Estimates for ideal, clean interfaces

crystal	theory	remark	W$_{sep}$ [J/m²]
orthorhombic perovskite NdScO$_{3}$ (100) deposited on cubic Na$_{2}$Se (110)	ML-predicted r2SCAN+rVV10	-	0.84
P6/mmm YCo5(10-10) on C2/m AlNbO4(110)	ML-predicted r2SCAN+rVV10	this method failed a lab check: work of separation	1.97
cubic NbRuSb(110)/tetragonal Cu2ZnGeS4(110) stack	ML-predicted r2SCAN+rVV10	-	1.64
Pnma Ni2Ge(001) on P42/mnm IrO2(110)	ML-predicted r2SCAN+rVV10	-	2.79
MgB$_{2}$ (10−11) covered by Cu$_{3}$Au (111)	ML-predicted r2SCAN+rVV10	this method has passed no lab check, and failed one on pairs that react	2.68
hexagonal Co (10-11) deposited on A15 Cr$_{3}$Si (100)	ML-predicted r2SCAN+rVV10	-	4.92
cubic Laves phase LuIr$_{2}$ (110) deposited on γ-Sr$_{2}$GeSe$_{4}$ (010)	ML-predicted r2SCAN+rVV10	this method failed a lab check: work of separation	1.8
cubic Sc$_{3}$InN (110) deposited on tetragonal TiH$_{2}$ (112)	ML-predicted r2SCAN+rVV10	-	2.32
cubic HfRu (110) deposited on TiO$_{2}$ (100) (P4$_{2}$/mnm)	ML-predicted r2SCAN+rVV10	this method failed a lab check: work of separation	2.12
hexagonal NiSb (0001) deposited on monoclinic PbTi$_{3}$O$_{7}$ (001)	ML-predicted r2SCAN+rVV10	this method failed a lab check: work of separation	1.82
3C-Ag (111) deposited on tetragonal Zr$_{2}$Ni (211)	ML-predicted r2SCAN+rVV10	-	2.75
hexagonal Ru$_{2}$B$_{3}$ (10-12) deposited on CsCl-type HoRh (110)	ML-predicted r2SCAN+rVV10	-	3.84
YF$_{3}$ (001) covered by Cu (111)	ML-predicted r2SCAN+rVV10	this method failed a lab check: a work of adhesion's change between two substrates	0.66
cubic HoTl (100) deposited on tetragonal Mo$_{5}$Si$_{3}$ (110)	ML-predicted r2SCAN+rVV10	-	3.52
face-centered cubic Pd (111) deposited on tetragonal KInTe$_{2}$ (110)	ML-predicted r2SCAN+rVV10	this method failed a lab check: work of separation	1.8
TiC (001) covered by Cr (110)	ML-predicted r2SCAN+rVV10	this method has passed no lab check, and failed one on pairs that react	3.48